* orthorhombic MnZn7In2 (space group Immm): ML-r2SCAN quasi-static Q_LSPR (−ε1/ε2) at 633 nm 0.61